These calculated values have been blurred a little, so none is exact.

Approximate HSE06 metastable (4-/3-) level relative to the valence band maximum for V(O)–V(O) in ordered Hf0.5Zr0.5O2 (Pc, alloy in an ordered configuration): about 5.24 eV.
When Si on Y's site next to interstitial O in cubic Y2O3 (Ia-3) (remark: the host may rearrange around Si_Y–O_i(0)) is treated with approximate HSE06, the metastable (-/0) level relative to the valence band maximum is 1.48 eV.
In the approximate r2SCAN description of Mg(Hf)–H(i) in monoclinic HfO2 (P2_1/c) (remark: the host may rearrange around Mg_Hf–H_i(+1)), the metastable (0/+) level relative to the valence band maximum is about 0.69 eV.
Result for O(i)–O(i) in m-HfO2 (remark: O_i–O_i(0) is lower with its parts further apart), approximate r2SCAN level, metastable (-/0) level relative to the valence band maximum: 2.11 eV.
The approximate HSE06 data give the metastable (-/0) level relative to the valence band maximum for Si(N)–H(i) in β-Si3N4 (P6_3/m) as 4.90 eV.
Note on O(C)–S(C) in 4H-SiC (remark: O_C–S_C(+4) may not be converged): metastable (3+/4+) level relative to the valence band maximum with approximate r2SCAN is about 0.45 eV.
The approximate HSE06 value of the metastable (2-/-) level relative to the valence band maximum for N(O)–N(O) in sinoite (Si2N2O) is 2.43 eV.
Approximate HSE06 | Al(Zn)–V(Ga) in ZnGaInO4 (P2/m, alloy in an ordered configuration) (remark: the host may rearrange around Al_Zn–v_Ga(+1); Al_Zn–v_Ga can rearrange into a lower defect) | metastable (0/+) level relative to the valence band maximum | about 1.3 eV
For N(Se)–V(Se) in zinc-blende ZnSe (F-43m), the approximate HSE06 metastable (0/+) level relative to the valence band maximum is 3.06 eV.
For the metastable (+/2+) level relative to the valence band maximum for Te(P)–V(P) in cubic GaP (remark: Te_P–v_P can rearrange into a lower defect), the approximate HSE06 value is about 1.05 eV.
Turning to Mg(Ti)–Mg(Ti) in tetragonal TiSrO3 (I4/mcm) (remark: sensitive to the host's soft mode; the perfect host can distort, which the reference lacks), the approximate HSE06 metastable (4-/3-) level relative to the valence band maximum amounts to 0.73 eV.
Next is C(O)–Cl(O) in α-Al2O3 (R-3c) (remark: C_O–Cl_O(+7) has rearranged away from the named sites; C_O–Cl_O(+7) may not be converged; the host may rearrange around C_O–Cl_O(+7)), where approximate r2SCAN puts the metastable (6+/7+) level relative to the valence band maximum at about -0.3 eV.
The predicted metastable (0/+) level relative to the valence band maximum for C(O)–W(Hf) in monoclinic HfO2 (P2_1/c) (remark: C_O–W_Hf can rearrange into a lower defect), using approximate r2SCAN, is 1.3 eV.
Property: metastable (0/+) level relative to the valence band maximum; system: C(O)–Ta(Zr) in monoclinic ZrO2; approximate HSE06 value: about 3.3 eV.
When Al(Hf)–V(O) in ferroelectric orthorhombic HfO2 is treated with approximate HSE06, the metastable (2-/-) level relative to the valence band maximum is about 5.56 eV.
In the approximate r2SCAN description of V(Zn)–V(Zn) in zinc-blende ZnS (F-43m) (remark: v_Zn–v_Zn(0) can rearrange into a lower defect; v_Zn–v_Zn can rearrange into a lower defect), the metastable (-/0) level relative to the valence band maximum is 0.19 eV.
If you need the metastable (3+/4+) level relative to the valence band maximum for interstitial O next to interstitial O in HfZrO4 (Pc, an ordered alloy) (remark: the host may rearrange around O_i–O_i(+4); O_i–O_i(+4) may not be converged), approximate r2SCAN gives -0.06 eV.
What does approximate HSE06 give for the metastable (5+/6+) level relative to the valence band maximum of N(O)–N(O) in monoclinic HfO2 (remark: N_O–N_O(+6) may not be converged)? about 1.21 eV.
